# Learned estimates of DFT results for possibly hypothetical materials (not calculations)

ML-r²SCAN+rVV10 with HSE06 band edges run on spinel MgLu2Se4, substitutional zinc impurity at the magnesium site, optimal growth conditions for forming the defect (remark: further charges may be stable) finished: defect formation enthalpy with the Fermi energy at midgap = 0.20 eV